# Predictions of a model fitted to DFT for known or invented materials (not simulated directly)

[ML-r²SCAN] O2TiZr [P-6]: heat of formation = -2.8 eV per atom
[ML-r²SCAN+U] Li2MnO5Sc2 [P31m], pair of Li_Sc and Sc_Li antisite defects, charge: 0: energy cost of swapping two nearby atoms = 0.6 eV
[an ML model of a dielectric-dependent hybrid + SOC] β-Al1.25In0.25Ga0.5O3/β-Ga0.5Al1.5O3 heterojunction, pseudomorphic on β-Al0.25Ga1.75O3(001) (remark: this method failed a lab check): band offset CBM(β-Al1.5Ga0.5O3) − CBM(β-Al1.25In0.25Ga0.5O3) = 0.6 eV
[ML-r²SCAN] BaB4 [P4/mbm]: bulk elastic modulus = 110 GPa